{"formula": "AlNbO4", "sg": "C2/m", "xc": "ML-DFT-r2SCAN", "highest polar longitudinal frequency [cm-1]": 1036}